Surrogate-model predictions

Formula	Functional	Remark	W_sep [J/m^2]
cubic Laves phase PrMg2(100) grown on cubic TbNiSb(100)	ML-estimated r2SCAN+rVV10	this method failed a lab check: work of separation	2.4
bct In(110) grown on cubic ScAs(100)	ML-estimated r2SCAN+rVV10	-	0.9
Sb(0001) bonded to ReB2(11−20)	ML-estimated r2SCAN+rVV10	this method has passed no lab check, and failed one on pairs that react	1.9
cubic ZrIr3(111) grown on cubic CoSi2(111)	ML-estimated r2SCAN+rVV10	-	4.2
body-centered cubic W(100) grown on cubic MgAu(111)	ML-estimated r2SCAN+rVV10	-	3.3
I-42d CuInSe2(101) on P42/mnm MgSb2O6(101)	ML-estimated r2SCAN+rVV10	-	0.7
tetragonal NbAs(001) grown on orthorhombic Mg2SiO4(100)	ML-estimated r2SCAN+rVV10	this method failed a lab check: work of separation	1.4
cubic LiBr(100) grown on triclinic CaGe2O5(010)	ML-estimated r2SCAN+rVV10	-	0.5
γ-Ni(111) grown on cubic RuAl(110)	ML-estimated r2SCAN+rVV10	-	4.3
α-Ga(001) grown on Cu3Au-type NbIr3(100)	ML-estimated r2SCAN+rVV10	-	4.6
cubic CdSe(110) grown on tetragonal Bi2O2Se(103)	ML-estimated r2SCAN+rVV10	-	0.6
P-31m Ta2N(0001) on Fm-3m Rb2O(111)	ML-estimated r2SCAN+rVV10	this method failed a lab check: work of separation	0.5
bct In(110) grown on L12 PaIr3(110)	ML-estimated r2SCAN+rVV10	-	3.7
Pd(001) on V2O5(001) (shcherbinaite structure)	ML-estimated r2SCAN+rVV10	this method failed a lab check: a work of adhesion's change between two substrates	1
Pmmn Cu3Sn(100) on Pm-3m ZrRu(110)	ML-estimated r2SCAN+rVV10	-	3.3
Pm-3m Sc3InN(111) on Pm-3n Nb3Ge(111)	ML-estimated r2SCAN+rVV10	-	2.9
monoclinic BiVO4(110) grown on hexagonal BN(0001)	ML-estimated r2SCAN+rVV10	-	0.3
body-centered cubic V(100) grown on hexagonal InN(11-20)	ML-estimated r2SCAN+rVV10	this method failed a lab check: work of separation	5.1
P63/mmc Ru(0001) on Pn-3m Ag2O(110)	ML-estimated r2SCAN+rVV10	this method failed a lab check: work of separation	3.1
orthorhombic Zr2Se(010) grown on hexagonal AuSn(10-10)	ML-estimated r2SCAN+rVV10	-	2.1
hexagonal CaIn2P2(0001) grown on tetragonal AgInS2(101)	ML-estimated r2SCAN+rVV10	-	1.4
cubic NbC(100) grown on cubic ScN(100)	ML-estimated r2SCAN+rVV10	this method failed a lab check: work of separation	3.3
P-31m Ta2N(10-10) on Pna21 ZnGeN2(100)	ML-estimated r2SCAN+rVV10	this method failed a lab check: work of separation	3.4
rhombohedral HgIn(01-12) grown on tetragonal Li2CN2(101)	ML-estimated r2SCAN+rVV10	this method failed a lab check: work of separation	0.4
Ni(001) bonded to HfSi2(101)	ML-estimated r2SCAN+rVV10	this method has passed no lab check, and failed one on pairs that react	4.5
trigonal PtS2(0001) grown on hexagonal MoS2(0001)	ML-estimated r2SCAN+rVV10	-	0.3
rhombohedral Sb(0001) grown on CaF2-type NiSi2(110)	ML-estimated r2SCAN+rVV10	-	0.7
full-Heusler Co2FeSi(110) grown on orthorhombic LaGaO3(100)	ML-estimated r2SCAN+rVV10	this method failed a lab check: work of separation	2
orthorhombic ZrGe2(021) grown on α-Co2Si(101)	ML-estimated r2SCAN+rVV10	-	3.4
face-centered cubic Al(110) grown on cubic CoSi2(111)	ML-estimated r2SCAN+rVV10	-	2.1
Pm-3m Po(100) on Cmcm Ca3VN3(001)	ML-estimated r2SCAN+rVV10	this method failed a lab check: work of separation	1.3
hexagonal CuScO2(11-20) grown on cubic Si(110)	ML-estimated r2SCAN+rVV10	-	1.9